Estimates for ideal, clean interfaces

Within estimated r2SCAN+rVV10, cubic Ag(100) grown on tetragonal V5Si3(100) is found to have an ideal work of separation (W_sep) of 2.66 J m-2.
tetragonal IrO2(101) grown on tetragonal CdAs2(100) was studied in estimated r2SCAN+rVV10 (remark: this method failed a lab check: work of separation), where its ideal work of separation (W_sep) equals 1.37 J m-2.